Calculated results with some random noise added

compound  space group  case  method  remark  result
diamond cubic silicon  Fd-3m  Ni at an interstitial site complexed with Sn at a substitutional site  approximate HSE06 hybrid DFT  Sn_Si–Ni_i(0) is lower with its parts further apart  pair binding energy (positive = bound) for Fermi energy at the conduction band edge 0.07 eV
4H-SiC  P63mc  vanadium (V, which isn't a vacancy) on Si's site next to a vacancy of C  approximate HSE06 hybrid DFT  -  pair binding energy (positive = bound) for vanadium(Si)^{0} + V(C)^{0} -> (vanadium(Si)–V(C))^{0} 2.74 eV
polar orthorhombic hafnia  Pca2_1  Ti(i) migration, +4 charge state  approximate r2SCAN meta-GGA  -  migration barrier Em in the [0 0 1] direction 2.59 eV
α-aluminum oxide  -  O-site vacancy complexed with an Al-site vacancy  approximate HSE06 hybrid DFT  v_Al can rearrange into a lower defect  pair binding energy (positive = bound) for V(Al)^{3-} + V(O)^{2+} -> (V(Al)–V(O))^{-} 3.18 eV
wurtzite aluminum nitride  P6_3mc  Zr(i) migration, +2 charge state  approximate HSE06 hybrid DFT  -  E_mig within the (0 0 1) plane 1.96 eV
anatase titanium dioxide  I4_1/amd  V(O)-mediated S(O) diffusion, +2 charge state  approximate HSE06 hybrid DFT  -  migration barrier for 3D percolation 2.5 eV
InGaZnO4 (IGZO)  P2/m  Ga-site vacancy complexed with Hf incorporated on the In sublattice, ordered alloy phase  approximate HSE06 hybrid DFT  Hf_In–v_Ga(+3) can rearrange into a lower defect; the host may rearrange around Hf_In–v_Ga(+3); Hf_In–v_Ga(+2) can rearrange into a lower defect; the host may rearrange around Hf_In–v_Ga(+2); Hf_In–v_Ga can rearrange into a lower defect  (3+/2+) charge transition level above the VBM -0.25 eV
cubic boron nitride  -  C incorporated on the N sublattice complexed with Be incorporated on the B sublattice  approximate HSE06 hybrid DFT  -  pair binding energy (positive = bound) for Be(B)^{-} + C(N)^{-} -> (Be(B)–C(N))^{2-} -1.31 eV
HfSiO4  I41/amd  N on O's site next to a vacancy of O  approximate HSE06 hybrid DFT  the host may rearrange around N_O–v_O(+7); N_O–v_O(+7) may not be converged; N_O(+5) may not be converged; the host may rearrange around N_O(+5)  pair binding energy (positive = bound) for N(O)^{5+} + V(O)^{2+} -> (N(O)–V(O))^{7+} -1.57 eV
α-quartz SiO2  P3221  Zr on Si's site next to interstitial Cu  approximate HSE06 hybrid DFT  -  pair binding energy (positive = bound) for Zr(Si)^{0} + Cu(i)^{+} -> (Zr(Si)–Cu(i))^{+} 0.08 eV
wurtzite GaN  P63mc  Be on Ga's site next to interstitial F  approximate HSE06 hybrid DFT  Be_Ga–F_i can rearrange into a lower defect  (0/-) charge transition level above the VBM 1.39 eV
ordered zinc-blende SiGe  F-43m  He(i) migration, neutral  approximate HSE06 hybrid DFT  -  migration barrier for 3D percolation 0.75 eV